{"compound": "Ra3Al2As4", "space_group": "C2/c", "system": "vacancy-mediated radium self-diffusion, ion charge: 2, path: the easiest", "method": "ML-HSE06 on a learned potential's paths", "migration energy ΔEm [eV]": 0.77}
{"compound": "Zn2OS", "space_group": "P-4m2", "system": "Zn migration by the interstitial mechanism, charge: 2, path: the easiest", "method": "ML-HSE06 on a learned potential's paths", "migration energy ΔEm [eV]": 0.50}
{"compound": "Ti5Tl", "space_group": "R32", "system": "vacancy-mediated thallium self-diffusion, path: the easiest", "method": "ML-r2SCAN on a learned potential's paths", "migration energy ΔEm [eV]": 1.48}
{"compound": "YAs3O6", "space_group": "R-3m", "system": "yttrium interstitial migration, ion charge: 3, path: the easiest", "method": "ML-r2SCAN+rVV10 on a learned potential's paths", "migration energy ΔEm [eV]": 1.52}
{"compound": "Ca15In3CoGe7", "space_group": "Immm", "system": "vacancy-mediated calcium self-diffusion, path: the easiest", "method": "ML-r2SCAN on a learned potential's paths", "migration energy ΔEm [eV]": 0.56}
{"compound": "Y2MgO4", "space_group": "Fd-3m", "system": "Mg migration by the vacancy mechanism, charge: 3, path: the easiest", "method": "ML-HSE06 on a learned potential's paths", "migration energy ΔEm [eV]": 1.52}
{"compound": "Mg", "space_group": "Im-3m", "system": "Mg migration by the vacancy mechanism, path: the easiest", "method": "ML-r2SCAN on a learned potential's paths", "migration energy ΔEm [eV]": 0.33}
{"compound": "BaSnO3", "space_group": "Pm-3m", "system": "vacancy-mediated barium self-diffusion, ion charge: 2, path: the easiest", "method": "ML-HSE06 on a learned potential's paths", "migration energy ΔEm [eV]": 4.55}
{"compound": "Ba3GeO", "space_group": "Imma", "system": "barium interstitial migration, ion charge: 2, path: the easiest", "method": "ML-r2SCAN on a learned potential's paths", "migration energy ΔEm [eV]": 0.03}
{"compound": "Bi2S3", "space_group": "R-3m", "system": "vacancy-mediated bismuth self-diffusion, ion charge: 3, path: the easiest", "method": "ML-HSE06 on a learned potential's paths", "migration energy ΔEm [eV]": 1.19}
{"compound": "HfS2", "space_group": "P63/mmc", "system": "vacancy-mediated sulfur self-diffusion, ion charge: -2, path: the easiest", "method": "ML-r2SCAN+rVV10 on a learned potential's paths", "migration energy ΔEm [eV]": 1.61}
{"compound": "MgWO4", "space_group": "P2/c", "system": "Mg migration by the vacancy mechanism, charge: 1, path: the easiest", "method": "ML-HSE06 on a learned potential's paths", "migration energy ΔEm [eV]": 1.62}
{"compound": "orthorhombic BaNb2O6", "space_group": "C2221", "system": "vacancy-mediated barium self-diffusion, ion charge: 2, path: the easiest", "method": "ML-HSE06 on a learned potential's paths", "migration energy ΔEm [eV]": 1.95}
{"compound": "B3YO6", "space_group": "Ia-3", "system": "oxygen interstitial migration, ion charge: -2, path: the easiest", "method": "ML-HSE06 on a learned potential's paths", "migration energy ΔEm [eV]": 0.92}
{"compound": "InN", "space_group": "Fm-3m", "system": "indium interstitial migration, ion charge: 3, path: the easiest", "method": "ML-r2SCAN on a learned potential's paths", "migration energy ΔEm [eV]": 0.51}
{"compound": "Zr2As2O9", "space_group": "Cmcm", "system": "O migration by the vacancy mechanism, charge: -2, path: the easiest", "method": "ML-HSE06 on a learned potential's paths", "migration energy ΔEm [eV]": 0.87}